formula, symmetry, system, method, remark, result
junction between AlAsSb (Sb content 25%) and InGaSb (In content 6.25%) on GaSb(001), -, -, ML-HSE06 with spin–orbit coupling, this method failed a lab check, valence band discontinuity ΔEv (positive if higher in AlAs0.75Sb0.25) -0.67 eV
copper indium oxide (CuInO2), "R-3m, no. 166", "neutral point defect Va_O, oxygen-rich environment", ML-r2SCAN, -, E_form 4.23 eV
amorphous P47Hf30As23 oxide, -, -, ML-r2SCAN+rVV10, a learned potential made the glass, E 63 GPa
junction between In0.1875Al0.8125As0.75Sb0.25 and SiGe (Ge content 87.5%) on Si(001), -, -, ML-HSE06 with spin–orbit coupling, this method failed a lab check, conduction band discontinuity ΔEc (positive if higher in Si0.125Ge0.875) 0.23 eV
TiCu2Sb, I41/amd, -, "ML-r2SCAN, from the Fermi surface", -, ⟨ωp⟩ 2.98 eV
orthorhombic LaFeO3(110)/fcc Au(111), -, -, ML-r2SCAN+rVV10, this method failed a lab check, work of separation per unit area 1.00 J m⁻²
GeC3O8, P3221, -, ML-r2SCAN, -, direction-averaged phonon thermal conductivity of the isotopically pure crystal at 300 K from the Boltzmann transport equation with r2SCAN 1.78 W m⁻¹ K⁻¹
Ti2CrGeC, "P2_1/m, no. 11", (10-2) surface plane, ML-r2SCAN, -, work function 4.00 eV
junction between InGaAs (In content 87.5%) and Zn0.8125Mg0.1875Se0.8125Te0.1875 on ZnS0.4Te0.6(110), -, -, ML-HSE06 with spin–orbit coupling, this method failed a lab check, conduction band discontinuity ΔEc (positive if higher in Zn0.8125Mg0.1875Se0.8125Te0.1875) 0.74 eV
GaV3O9, "C2/m, no. 12", -, ML-r2SCAN+U, without LO-TO splitting, ω_max(Γ) 1046 cm^-1
amorphous Si0.85La0.1Bi0.05O1.065N0.573, -, -, ML-r2SCAN+rVV10, a learned potential made the glass, volumetric mass density 3.39 g/cc
La2MnGaO6, "P2_1/c, no. 14", -, ML-HSE06, -, predicted electronic band gap 2.37 eV
amorphous Al0.45Si0.31Y0.24O1.374N0.187, -, -, ML-r2SCAN+rVV10, a learned potential made the glass, E 120 GPa
cubic ScS(100)/hexagonal SrAs(10-10), -, -, ML-r2SCAN+rVV10, this method failed a lab check, work of separation per unit area 0.91 J m⁻²
V(110) on YF3(001) (β-YF3 structure), -, -, ML-r2SCAN+rVV10 with HSE06 band edges, -, ΦBn 3.39 eV
K8InPo2Br4Cl13, I4/m, -, ML-r2SCAN+rVV10, -, CBM effective mass 1.69 m₀